Properties predicted by machine learning for known or invented materials

ML-r²SCAN+rVV10 run on TcH₂CICl₄ in Pna2₁, calculated at 300 K finished: monoisotopic lattice thermal conductivity = 0.65 W/m·K
ML-HSE06 hybrid DFT run on RbCaAlF₆ in Imma finished: predicted band gap = 9.06 eV